Rough figures, taken from calculations and perturbed at random

Within approximate HSE06, a complex of Nb on the Hf site and the O vacancy in monoclinic HfO2 is found to have a pair binding energy at total charge 0 of 0.67 eV. Within approximate HSE06, a complex of P on the Si site and S substituting for C in 4H-SiC is found to have a charge-conserving binding energy for P_Si(+1) + S_C(0) → P_Si–S_C(+1) of 1.29 eV. Within approximate HSE06, the Al_Zr-Sr_Hf complex in Hf0.5Zr0.5O2 in hafnia's polar orthorhombic form, with Hf and Zr in alternate (001) planes (remark: the host may rearrange around Al_Zr–Sr_Hf(-1)) is found to have a complex binding energy for total charge -1 of 1.62 eV.